According to ML-r²SCAN+rVV10, Rb2HgSnSe4 in I-42m has a hole mass of 1.2 m_e. At the ML-r²SCAN+rVV10 level, amorphous Y0.65Hf0.21Sc0.14O1.6 (remark: a learned potential made the glass) shows a formation energy of -3.8 eV/atom. At the ML-DFT-r2SCAN level, crystalline Pt3Mo on amorphous Al2O3 (remark: a learned potential made the glass; this method failed a lab check) shows an effective work function of 5.2 eV. At the ML-DFT-r2SCAN level, Sr3Ge2O7 in I4/mmm shows a static dielectric constant of 17. At the ML-DFT-r2SCAN level, Li2GeVO5 in P4/nmm shows an electron effective mass of 7 electron masses. At the ML-DFT-r2SCAN level, amorphous Al0.5Mg0.3Si0.14Ti0.06O1.45 (remark: a learned potential made the glass) shows a formation energy of -3.0 eV/atom. At the ML-DFT-HSE06 level, a gallium atom occupying a tellurium lattice site in MgPdTe in Pnma (remark: further charges may be stable) shows a transition level above valence band (0/-1) of 0.0 eV. According to ML-r²SCAN+rVV10, Sr3GeSe3S in R3m (at 300 K) has an isotopically pure lattice thermal conductivity of 2.1 W/(m K). According to ML-DFT-r2SCAN, a Ti5Si3 contact on AlN(000-1) has an interface energy of 2.4 J/m². At the ML-r²SCAN+rVV10 level, Cs2In2Cu2Ag4S7 in P-1 shows a formation energy of -0.6 eV per atom. According to ML-r²SCAN with HSE06's shift, amorphous Si0.58B0.21Y0.21O1.79 (remark: a learned potential made the glass; this method failed a lab check) has a predicted Tauc gap of 6.7 eV. At the ML-r²SCAN+rVV10 level, amorphous Mg0.64La0.26Hf0.1O1.23 (remark: a learned potential made the glass) shows a density of 5.0 g/cm³.